tetragonal Sb$_2$InBSe$_4$ (No. 82) / ML-r²SCANh / total (electronic + ionic) dielectric constant 24.5
orthorhombic CsYReI$_2$Br$_6$ (No. 25) / ML-HSE06 hybrid DFT / estimated bandgap energy 2.46 eV
P-3m1 MgI2(0001) on I4/mmm SrO2(001) / ML-r²SCAN+rVV10 with HSE06 band edges / valence band discontinuity ΔE$_v$ (positive if higher in MgI$_2$) -0.69 eV
non-crystalline silicon lanthanum scandium oxide (Si$_{0.42}$La$_{0.39}$Sc$_{0.19}$O$_{1.71}$) / an ML model of a learned potential / mass density 4.40 g/cm^3
triclinic Ba$_2$Sr$_4$Pu$_3$Cd$_3$As$_6$O$_{30}$ (No. 1) / ML-r2SCAN meta-GGA / estimated bandgap energy 1.15 eV
SrCoZnAu2 (I-4m2) / ML-r2SCAN meta-GGA / ΔE$_f$ -0.34 eV/atom
InAs$_{0.0625}$P$_{0.9375}$/Al$_{0.3125}$Ga$_{0.6875}$As, strained to InP (001) / ML-HSE06+SOC (remark: this method failed a lab check) / conduction band discontinuity ΔE$_c$ (positive if higher in Al$_{0.3125}$Ga$_{0.6875}$As) 0.21 eV
Hf2(ON2)3 (P21/c) / ML-r2SCAN meta-GGA / total (electronic + ionic) dielectric constant 13.7
a-Fe-Co-B (26 at.% Co and 16 at.% B, balance Fe) / ML-r2SCAN meta-GGA (remark: a learned potential made the glass; the modulus is about 15% above a fully relaxed glass's) / elastic modulus 169 GPa
Os2N (Pbcn) / ML-r2SCAN meta-GGA / mean linear CTE at 300 K 5.1 10⁻⁶/K
V3Si3C2O13 (R3c) / ML-HSE06, on the structure from r²SCAN+U / clamped-ion dielectric permittivity ε(∞) 2.97
amorphous Sb24Ga19Se57 / ML-r²SCAN+D3 (remark: a learned potential made the glass) / formation energy E$_f$ -0.37 eV/atom